Estimated by a model fitted to DFT

Calculations on interstitial tantalum diffusion in 3C-SiC (F4̄3m) (5+ charge state) with ML-r2SCAN meta-GGA yield a migration barrier of 3.38 eV.